Surrogate-model predictions

Formula; Space group; System; Functional; Result
InGaZnO4; P2/m; Al on Ga's site next to interstitial Be, an ordered alloy; estimated hybrid DFT (HSE06); binding energy (positive if they attract) (Fermi level at the conduction band's bottom) 0.06 eV
rutile SnO2; P4_2/mnm; Ga-P pair (Ga_Sn–P_Sn); estimated hybrid DFT (HSE06); binding energy (positive if they attract) (Fermi level at the valence band's top) 0.27 eV
AlN; -; Mn-O pair (Mn_Al–O_i); ML-estimated hybrid DFT (HSE06); binding energy (positive if they attract) (Mn_Al(-1) + O_i(-1) → Mn_Al–O_i(-2)) 0.8 eV
sinoite (Si2N2O); -; Cu-Ni pair (Cu_i–Ni_i); estimated hybrid DFT (HSE06); binding energy (positive if they attract) (Cu_i(+1) + Ni_i(+1) → Cu_i–Ni_i(+2)) -0.6 eV
4H-SiC; -; Al-B pair (Al_C–B_C); ML-predicted hybrid DFT (HSE06); binding energy (positive if they attract) (Al_C(+2) + B_C(0) → Al_C–B_C(+2)) 1.26 eV
BN; F-43m; C on B's site next to interstitial F; ML-hybrid DFT (HSE06); binding energy (positive if they attract) (C_B(+1) + F_i(-1) → C_B–F_i(0)) 1.31 eV
MgO; -; B-Ge pair (B_Mg–Ge_Mg); ML-hybrid DFT (HSE06); binding energy (positive if they attract) (B_Mg(+1) + Ge_Mg(+2) → B_Mg–Ge_Mg(+3)) 0.15 eV
beta-Ga2O3; -; As-As pair (As_O–As_O); surrogate hybrid DFT (HSE06); binding energy (positive if they attract) (As_O(+3) + As_O(+4) → As_O–As_O(+7)) -1.69 eV
HfO2; Pca2_1; O-Fe pair (O_Hf–Fe_i); ML-hybrid DFT (HSE06); binding energy (positive if they attract) (O_Hf(-2) + Fe_i(0) → O_Hf–Fe_i(-2)) 2.46 eV
HfZrO4; Pc; Ag on Hf's site next to Ge on Hf's site, an ordered alloy; estimated hybrid DFT (HSE06); binding energy (positive if they attract) (between neutral defects) 0.65 eV
monoclinic ZrO2; -; Cr-Li pair (Cr_i–Li_i); ML-predicted hybrid DFT (HSE06); binding energy (positive if they attract) (Cr_i(-1) + Li_i(0) → Cr_i–Li_i(-1)) 0.63 eV
wurtzite GaN; P63mc; Mg on Ga's site next to Y on Ga's site; surrogate hybrid DFT (HSE06); binding energy (positive if they attract) (Mg_Ga(0) + Y_Ga(0) → Mg_Ga–Y_Ga(0)) 0.08 eV
α-quartz SiO2; P3221; P on Si's site next to interstitial Na; ML-hybrid DFT (HSE06); binding energy (positive if they attract) (Fermi level at the valence band's top) -1.29 eV
GaAs; -; F-Ni pair (F_As–Ni_i); ML-predicted hybrid DFT (HSE06); binding energy (positive if they attract) (between neutral defects) 0.79 eV
Ge; -; Te-Fe pair (Te_Ge–Fe_i); ML-hybrid DFT (HSE06); binding energy (positive if they attract) (Te_Ge(+2) + Fe_i(0) + e⁻ → Te_Ge–Fe_i(+1)) 0.17 eV
Si; -; Au-Cl pair (Au_Si–Cl_i); ML-predicted hybrid DFT (HSE06); binding energy (positive if they attract) (Fermi level at the valence band's top) 0.67 eV
α-Al2O3; -; W-Cl pair (W_Al–Cl_i); ML-estimated hybrid DFT (HSE06); binding energy (positive if they attract) (Fermi level at the valence band's top) -1.54 eV
rutile GeO2; P42/mnm; Ca on Ge's site next to interstitial Cl; ML-hybrid DFT (HSE06); binding energy (positive if they attract) (Ca_Ge(-1) + Cl_i(+1) → Ca_Ge–Cl_i(0)) 1.59 eV
bixbyite In2O3; Ia-3; Ca on In's site next to Zn on In's site; ML-hybrid DFT (HSE06); binding energy (positive if they attract) (Ca_In(-1) + Zn_In(0) → Ca_In–Zn_In(-1)) 0.36 eV
InP; -; Ge-Hf pair (Ge_In–Hf_In); ML-predicted hybrid DFT (HSE06); binding energy (positive if they attract) (Fermi level at the conduction band's bottom) -0.29 eV
HfSiO4; I4_1/amd; Ge-In pair (Ge_Hf–In_Hf); surrogate hybrid DFT (HSE06); binding energy (positive if they attract) (Fermi level at the conduction band's bottom) -0.48 eV
β-Si3N4; P63/m; Sn on Si's site next to interstitial Mn; ML-hybrid DFT (HSE06); binding energy (positive if they attract) (Sn_Si(0) + Mn_i(+2) → Sn_Si–Mn_i(+2)) 0.21 eV
cubic Y2O3; Ia-3; Cd-Sc pair (Cd_Y–Sc_Y); estimated hybrid DFT (HSE06); binding energy (positive if they attract) (Cd_Y(-3) + Sc_Y(0) → Cd_Y–Sc_Y(-3)) 0.2 eV
zinc-blende SiGe; -; Ni-C pair (Ni_Si–C_i), ordered alloy; ML-predicted hybrid DFT (HSE06); binding energy (positive if they attract) (between neutral defects) 1.1 eV
tungstenite (WS2); P6_3/mmc; Cl-Se pair (Cl_S–Se_S); ML-estimated hybrid DFT (HSE06); binding energy (positive if they attract) (between neutral defects) -0.04 eV
rhombohedral LaAlO3; R-3c; Ge at the Al position paired with a vanadium interstitial; estimated hybrid DFT (HSE06); binding energy (positive if they attract) (between neutral defects) 0.61 eV
alpha-SnO; P4/nmm; Cl on O's site next to interstitial Li; ML-hybrid DFT (HSE06); binding energy (positive if they attract) (Cl_O(+1) + Li_i(+1) → Cl_O–Li_i(+2)) -0.16 eV
GaP; -; Sn-Ti pair (Sn_Ga–Ti_Ga); ML-predicted hybrid DFT (HSE06); binding energy (positive if they attract) (Fermi level at the valence band's top) -0.27 eV
2H-WSe2; -; Al-Mn pair (Al_W–Mn_i); ML-hybrid DFT (HSE06); binding energy (positive if they attract) (between neutral defects) 4.33 eV
hexagonal La2O3; P-3m1; Cd on La's site next to interstitial C; estimated hybrid DFT (HSE06); binding energy (positive if they attract) (Cd_La(-1) + C_i(+4) → Cd_La–C_i(+3)) 1.73 eV
ZnO; -; Nb-Sn pair (Nb_Zn–Sn_Zn); estimated hybrid DFT (HSE06); binding energy (positive if they attract) (Nb_Zn(+2) + Sn_Zn(+2) → Nb_Zn–Sn_Zn(+4)) -1.56 eV